Estimated by a model fitted to DFT

TiSi₂(111) [Fddd]/YB₂(112̄0); estimated r2SCAN+rVV10; work of separation 3 J/m²
Fm-3m PbSe(100) on F-43m TiPtSn(100); estimated r2SCAN+rVV10; work of separation 1.5 J/m²
PrMg₂(100)/FePt(001); estimated r2SCAN+rVV10; work of separation 3.9 J/m²
P42/nmc ZrO2(001) on P4/nmm CaHI(001); estimated r2SCAN+rVV10; work of separation 0.2 J/m²
YSi(111)/NbTe₄(110); estimated r2SCAN+rVV10; work of separation 1.2 J/m²
NbAs(001)/Nb(110); estimated r2SCAN+rVV10; work of separation 4.8 J/m²
P63/mcm Hf5Si3(10-10) on Fm-3m Ir(100); estimated r2SCAN+rVV10; work of separation 6.4 J/m²
Na(110)/La₂O₂Te(101); estimated r2SCAN+rVV10 (remark: this method failed a lab check: work of separation); work of separation 0.5 J/m²